Estimates, from a fitted model

# ML-estimated formation energy [eV/atom]; ML-estimated highest Γ-point phonon frequency [THz]; ML-estimated room-temperature thermal conductivity [W/(m K)]; ML-estimated Debye characteristic temperature [K]; ML-estimated bulk modulus [GPa]
LaRuBr6: -1.31, 7.69, 0.60, 143, 17.1
Ca3NiBr2Cl6: -2.18, 9.70, 1.42, 213, 23.1
Sm(HF)(BF4)2F: -3.24, 53.0, 1.62, 273, 24.4
Ti0.59Nb0.41: -0.03, 8.05, 11.8, 236, 125
orthorhombic SrNi0.95Fe0.05F4 [Cmc2_1]: -3.23, 15.4, 2.06, 374, 73
Ho3I12P: -1.12, 7.94, 0.58, 113, 13.2
FeI: -0.27, 7.01, 2.17, 147, 22.4
Cs3Mn2Br7: -1.71, 5.94, 0.63, 127, 14.2
La0.3Sm0.7O2: -3.28, 22.1, 2.26, 393, 145
orthorhombic ErZn2 [Imma]: -0.44, 5.72, 21.6, 272, 72
Bi2Au: -0.02, 3.54, 19.0, 140, 72
Br2O5: 0.03, 26.8, 2.19, 222, 17.1
Sr5Pt2: -0.58, 3.88, 8.0, 155, 27.7
Ni2TiSi: -0.66, 9.38, 10.9, 373, 181
Ni(BiS2)2: -0.38, 9.71, 1.09, 209, 41.5
EuO13: -0.46, 43.1, 1.75, 228, 17.9
K3PdF5: -2.55, 14.7, 1.73, 285, 33.4
AsS5: -0.06, 14.4, 2.02, 189, 10.2
K2CeP6O18: -2.65, 37.7, 2.99, 379, 36.5
TeI2: -0.09, 5.19, 0.85, 113, 13.0
P8Se7.29Te0.81: -0.11, 15.1, 1.48, 179, 15.7
La2Ta: 0.09, 4.39, 7.8, 160, 45.9
CeB5ClO11: -2.56, 45.9, 5.3, 451, 56
Si3O2: -1.40, 22.6, 13.7, 564, 72
SnRu3: 0.02, 6.57, 21.5, 339, 232
NiO2: -0.77, 19.6, 61, 472, 75
CoBrO: -0.91, 18.8, 5.8, 220, 32.1
CaGa3: -0.41, 7.04, 24.7, 308, 54
Y3Cu2NO3F4: -3.02, 26.2, 1.97, 378, 107
cubic YbHf [Fm-3m]: -0.04, 3.61, 24.4, 157, 47.1
Be3Bi2: 0.12, 15.3, 7.1, 233, 60